Machine-learning estimates for materials that may not exist

compound  space group  case  functional  remark  result
WS2 monolayer contacted by Rh (100)  -  -  ML-r²SCAN+rVV10  -  unrelaxed work of separation 1.66 J/m²
La2Pd3Ga9  C2/c, no. 15  -  ML-DFT (r2SCAN)  -  formation energy -0.66 eV per atom
Ra4CuAsS3  P63/mmc, no. 194  Ra antisite on the Cu site, growth conditions giving the lowest defect formation energy  ML-r²SCAN with HSE06 band edges  further charges may be stable  formation energy with Fermi level in mid gap 2.27 eV
Pd6PH2  P21/m, no. 11  -  ML-DFT (r2SCAN)  -  predicted band gap 0.00 eV
SrGe2F6  I-42d, no. 122  -  ML-hybrid DFT (HSE06)  -  electronic permittivity 2.40
Sr3Eu8Ti3Br12O11(100) surface  Cmc21, no. 36  from the bulk band edges  ML-DFT (r2SCAN)  -  ionization potential 2.89 eV
GaAs/GaP on GaAs0.25P0.75(001)  -  -  ML-HSE06 with spin–orbit coupling  this method failed a lab check  hole barrier from the first layer into the second 0.63 eV
Ru9Au7  Pm-3m  -  ML-DFT (PBEsol)  -  resistivity at 300 K 21.4 μΩ cm
Sc7HfIr24O48  P1, no. 1  -  ML-DFT (r2SCAN)  -  bulk modulus 201 GPa
PbZr0.25Ge0.75O3/SrSnO3 heterojunction (substrate: SrTiO3(001))  -  -  an ML model of a dielectric-dependent hybrid with spin–orbit coupling  this method failed a lab check  electron barrier from the first layer into the second 0.10 eV
Zr24N31  R3, no. 146  neutral vacancy on the N sublattice, N-rich regime  ML-DFT (r2SCAN)  -  formation energy 0.69 eV
amorphous La–Se–S (27 at.% La, 69 at.% Se and 4 at.% S)  -  -  ML-DFT (r2SCAN)  a learned potential made the glass  static dielectric constant 21.4
BL SnTe  -  -  ML-r²SCAN+rVV10  this method failed a lab check  work of separation 0.387 J/m²
Ho3Se2SF3  P1, no. 1  T = 300 K  ML-DFT (r2SCAN)  -  isotopically pure lattice thermal conductivity 2.67 W/(m K)
Ba2Mg2Sb2Se  R-3m  neutral Se vacancy, Se-rich  ML-DFT (r2SCAN)  -  formation energy 5.02 eV
amorphous C63Si22N15 at 2.732 g/cm³  -  -  ML-r²SCAN+rVV10  a learned potential made the glass  Young's modulus 277 GPa
C2/m In2Si2O7(110) on Pnma Ca2Ge(100)  -  -  ML-r²SCAN+rVV10 with HSE06 band edges  -  valence offset (film less substrate) -4.40 eV
MgZrN2  P3m1, no. 156  neutral vacancy on the N sublattice, N-rich regime  ML-DFT (r2SCAN)  -  formation energy 4.12 eV
Y6Ni3BSb4S6  Cm, no. 8  -  ML-DFT (r2SCAN)  -  shear modulus 45.8 GPa
OsSr/SiO2  -  -  ML-DFT (r2SCAN)  a learned potential made the glass  unrelaxed work of separation 2.16 J/m²
monolayer Bi2Te3 on As(01-12)  -  -  ML-r²SCAN+rVV10 with HSE06 band edges  this method failed a lab check  electron barrier -0.53 eV
amorphous Si64La30B6 oxide  -  -  ML-DFT (r2SCAN)  a learned potential made the glass  static dielectric constant 9.3
Mg2GaSbN4  Pc, no. 7  Sb-site Si  ML-hybrid DFT (HSE06)  further charges may be stable  transition level above valence band (+1/0) 0.15 eV
NaYFeH6  F-43m  -  ML-hybrid DFT (HSE06)  -  predicted band gap 3.80 eV